# Machine-learning estimates for real and hypothetical materials

| Crystal | Symmetry | Functional | Remark | Result |
|---|---|---|---|---|
| In0.375Ga0.625As0.8125P0.1875/Al0.75Ga0.25As0.875Sb0.125 on AlAs0.375P0.625(001) | - | ML-HSE06 with spin–orbit coupling | this method failed a lab check | conduction band discontinuity ΔEc (positive if higher in Al0.75Ga0.25As0.875Sb0.125) 0.13 eV |
| La4C3 | R-3m | ML-r2SCAN | - | direction-averaged coefficient of linear thermal expansion (CLTE) at 300 K 9.8 10⁻⁶/K |